Rough figures, taken from calculations and perturbed at random

Calculations on F in place of one O atom next to a vacancy on the O site in monoclinic HfO2 with approximate HSE06 yield a ε(+3/+2) above the valence band maximum of 4.07 eV.
With approximate HSE06, we obtain for a complex of a Sc atom occupying a Zr site and Si replacing a Zr atom in monoclinic ZrO2 (remark: some electrons of Sc_Zr–Si_Zr(-2) may be the host's own; some electrons of Sc_Zr–Si_Zr(-3) may be the host's own) a location of ε(-2/-3) above the valence band edge of 4.66 eV.
Calculations on a complex of As replacing a Si atom and Mg substituting for Si in 4H-SiC with approximate HSE06 yield a ε(+1/0) referenced to the valence band edge of 0.22 eV.